Learned estimates of DFT results for known or invented materials:

compound	space group	theory	remark	ω_max(Γ) [1/cm]
TiAlCaN₃	P2₁	ML-r²SCAN	without LO-TO splitting	836